Properties predicted by machine learning for materials that may not exist (not first-principles results)

With ML-r2SCAN with HSE06's shift, we obtain for amorphous Ti0.61Si0.39O0.979N0.68 (remark: a learned potential made the glass; this method failed a lab check) a predicted optical gap E_opt from Tauc extrapolation of 3.27 eV.

Calculations on amorphous Si0.82Hf0.18O1.825N0.117 with ML-r2SCAN+rVV10 (remark: a learned potential made the glass) yield a ΔE_f of -2.94 eV atom⁻¹.

Calculations on the (0001) facet of trigonal Zr5Ga2B8Bi in #156 with ML-DFT-r2SCAN yield a surface formation energy of 0.16 J/m2.

Calculations on the (10-10) surface of LiCaPO4 in P31c with ML-DFT-r2SCAN yield a valence band maximum below the vacuum level of 5.57 eV.

With ML-r2SCAN with HSE06's shift, we obtain for amorphous 52.9HfO2–24.3Ta2O5–22.8Al2O3 (mol%) (remark: a learned potential made the glass; this method failed a lab check) a predicted optical gap E_opt from Tauc extrapolation of 4.96 eV.

With ML-DFT-r2SCAN, we obtain for Hf15Re3Hg9Rh in P63/mmc a resistivity ρ at 300 K of 96 uOhm cm.

Calculations on a neutral La vacancy in La4PtOSe6 in P63mc (La-rich) with ML-DFT-r2SCAN yield a formation enthalpy of 7.99 eV.

With ML-DFT-r2SCAN, we obtain for Ir3Lu/a-ZrO2 (remark: a learned potential made the glass) a work of separation with slabs frozen at the interface geometry of 3.36 J/m2.

With ML-DFT-r2SCAN, we obtain for the (101) facet of orthorhombic AuPdIn12Zn3Mg in #63 an electron work function of 4.06 eV.

Calculations on a Li-for-Sr substitution in monoclinic Ga2SrO4 in #14 with ML-DFT-HSE06 (remark: further charges may be stable) yield a charge-state transition level (0/-) referenced to the VBM of 1.06 eV.

With ML-DFT-r2SCAN, we obtain for rhombohedral Be2RbKP2 in #160 a mean linear CTE at 300 K of 15.9 10⁻⁶/K.

With ML-r2SCAN and r2SCAN+rVV10, we obtain for Y3InGa2Ag6S12 in C2/m a static dielectric constant ε_0 of 16.6.